Calculated results with some random noise added

At the approximate HSE06 level, a complex of magnesium on the aluminum site and a H_i interstitial in α-Al2O3 shows a position of the 0/-2 level above the VBM of 5.57 eV.

At the approximate HSE06 level, Mg in place of one Hf atom paired with Ta replacing a Hf atom in polar orthorhombic HfO2 (remark: the host may rearrange around Mg_Hf–Ta_Hf(+1)) shows a transition level above valence band (+1/-1) of 1.32 eV.